CsNaV₂Ag₄O₈ in I-42d
functional: ML-HSE06
estimated band gap: 2.9 eV

NiRuSbGe in Pmmm
functional: ML-HSE06
estimated band gap: 0.0 eV

MgGeN₂ (magnesium germanium nitride) in Pna2₁
functional: ML-DD-r2SCANH
estimated band gap: 4.9 eV

Sr4In3 in P-6m2
functional: ML-HSE06
estimated band gap: 0.0 eV

Sr₂CaBSbO₃ in P6₃/mmc
functional: ML-HSE06
estimated band gap: 2.8 eV

Cr₃TePd₄S₇ in I-43m
functional: ML-HSE06
estimated band gap: 0.0 eV

Ag(AsH₃)Br in P2₁/m
functional: ML-HSE06
estimated band gap: 3.1 eV

orthorhombic Dy₂TiO₅
functional: ML-HSE06
remark: 4f levels left out
estimated band gap: 5.2 eV

francium beryllium zinc arsenide Fr₃Be₈Zn₄As₉ in C2/c
functional: ML-GW (G₀W₀@r2SCAN)
estimated band gap: 1.5 eV

Sr₄LaAsSe₄ in P4₂/m
functional: ML-HSE06
estimated band gap: 1.4 eV

beryllium magnesium aluminum oxide Be₄Mg₃Al₅O₁₆ in C2/m
functional: ML-HSE06
estimated band gap: 0.3 eV

Sr₂Mg₃Al₂PN₇ in C2/m
functional: ML-DD-r2SCANH with spin-orbit coupling
estimated band gap: 4.2 eV

DyCuOSe in P4/nmm
functional: ML-HSE06
remark: 4f levels left out
estimated band gap: 2.4 eV

Ba₂Nd₈Y₂BiSe₁₃ in F-43m
functional: ML-HSE06
remark: 4f levels left out
estimated band gap: 0.0 eV

Cs2HfCl4F2 in C2/m
functional: ML-HSE06
estimated band gap: 5.8 eV

BaVSe4 in P4/nbm
functional: ML-HSE06
estimated band gap: 0.7 eV